Estimates, from a fitted model

For each compound: ML-estimated band gap [electron volts]; ML-estimated thermal conductivity [W/m·K]; ML-estimated bulk modulus [gigapascals]
In0.69Ga0.31N: 1.4 31.4 145
GaN₀.₉₆Sb₀.₀₄: 2.4 45.3 188
ReCoRh₂O₆: 1.1 6.9 208
Ge0.29Pb0.71Se0.9S0.1: 0.59 0.51 40.7
PbTlTaSe₄: 1.0 0.501 28.4
CsNdSe2: 2.9 1.60 36.4
Tl₆CoTe₂O₁₀: 2.2 0.90 53
CdYRbSe₃: 2.5 1.09 28.0
CuKO₄V: 1.8 2.37 53
WMn₂O₆: 1.7 4.85 168
SrHf₀.₄₂Ti₀.₅₈O₃: 3.4 4.93 158
NiCa₂SO₆: 4.2 2.97 99
In₁.₉₈₀₈Al₀.₁₀₄₃S₃: 2.2 1.60 57
SiAsSe₃: 1.7 1.65 22.1
rhombohedral Ga₄EuSb₄Te [#160]: 0.66 2.51 49.9
K₉Cr₀.₁₃Bi₁₂.₈₇S₂₄: 1.2 0.82 33.7
Sc₂Se₃: 1.5 2.88 56
BiNaK₂Cl₆: 3.2 0.59 18.6
YbYS₃: 2.0 1.80 76
Zn₀.₈₅Cd₀.₁₅In₂Se₄: 1.8 2.44 37.7
PdO₀.₉₅S₀.₀₅: 0.9 13.2 179
BiBr0.97Cl0.03: 0.32 0.65 18.3
Cs3V9(TeO8)4: 2.4 1.28 44.1
Hg₃Rb₂Te₄: 1.6 0.349 20.3